Estimated by a model fitted to DFT

compound & method & work of separation [J/m²] \\
\hline
aluminum phosphide (110) with a CaGe$_{2}$O$_{5}$(100) overlayer & ML-estimated r2SCAN+rVV10 & 0.9 \\